Surrogate-model predictions

* Lu2Ti2O7 (110) covered by P2O5 (100): surrogate r²SCAN+rVV10 work of interfacial separation 0.38 J/m²
* P-3m1 MgBe2N2(0001) on R-3 MgPdF6(0001): surrogate r²SCAN+rVV10 work of interfacial separation 2.83 J/m²
* La3TaO7 (001) covered by Ir3Si4 (100): surrogate r²SCAN+rVV10 (remark: this method failed a lab check: work of separation) work of interfacial separation 2.24 J/m²
* MgB7 (011) covered by Ru (0001): surrogate r²SCAN+rVV10 (remark: this method failed a lab check: work of separation) work of interfacial separation 4.02 J/m²
* KZnF3 (110) covered by V3B2 (201): surrogate r²SCAN+rVV10 (remark: this method failed a lab check: work of separation) work of interfacial separation 1.92 J/m²
* Sc (0001) coating on N-terminated ε-Fe2N-structured Ta2N (11−21): surrogate r²SCAN+rVV10 (remark: this method has passed no lab check, and failed one on pairs that react) work of separation (WoS) 3.73 J/m²
* I4/m Zr5Te4(110) on Im-3m V(110): surrogate r²SCAN+rVV10 work of interfacial separation 2.38 J/m²
* CuAu3 (100) covered by PdCoO2 (0001): surrogate r²SCAN+rVV10 work of interfacial separation 3.86 J/m²
* Fm-3m ScS(100) on I4/mcm Fe2B(001): surrogate r²SCAN+rVV10 work of interfacial separation 2.77 J/m²
* BaF2 (110) covered by NbRh3 (110): surrogate r²SCAN+rVV10 (remark: this method failed a lab check: work of separation) work of interfacial separation 0.9 J/m²
* Ca (001) coating on SiO2 (100) (rutile type): surrogate r²SCAN+rVV10 (remark: this method failed a lab check: a work of adhesion's change between two substrates) work of separation (WoS) 0.86 J/m²
* AgAlTe2 (101) covered by LaMg (110): surrogate r²SCAN+rVV10 (remark: this method failed a lab check: work of separation) work of interfacial separation 1.41 J/m²
* HfS3 (001) covered by YRh2 (100): surrogate r²SCAN+rVV10 (remark: this method failed a lab check: work of separation) work of interfacial separation 1.77 J/m²
* Si (100) covered by BeTe (100): surrogate r²SCAN+rVV10 work of interfacial separation 1.28 J/m²
* Pm-3m PdCu3(100) on Pm-3m CsHgF3(100): surrogate r²SCAN+rVV10 (remark: this method failed a lab check: work of separation) work of interfacial separation 2.09 J/m²
* Nd2O3 (0001) covered by NiCl2 (0001): surrogate r²SCAN+rVV10 work of interfacial separation 0.29 J/m²
* Au (110) covered by YZn (110): surrogate r²SCAN+rVV10 work of interfacial separation 3.22 J/m²
* PrH2 (111) covered by TmTl (111): surrogate r²SCAN+rVV10 work of interfacial separation 1.45 J/m²
* ZnO (10-10) covered by Rb2S (111): surrogate r²SCAN+rVV10 work of interfacial separation 0.69 J/m²
* P63/mmc Co(0001) on I4/mmm Ba2ZnN2(001): surrogate r²SCAN+rVV10 (remark: this method failed a lab check: work of separation) work of interfacial separation 1 J/m²
* Fm-3m NbC(100) on Pnma SrCO3(101): surrogate r²SCAN+rVV10 (remark: this method failed a lab check: work of separation) work of interfacial separation 0.62 J/m²
* I4/mcm W5Si3(100) on P42/mnm MoO2(001): surrogate r²SCAN+rVV10 work of interfacial separation 2.85 J/m²
* Cr5B3 (001) covered by PrPt2 (110): surrogate r²SCAN+rVV10 work of interfacial separation 4.17 J/m²
* cubic CdS (110) covered by TaSe3 (001): surrogate r²SCAN+rVV10 (remark: this method failed a lab check: work of separation) work of interfacial separation 0.34 J/m²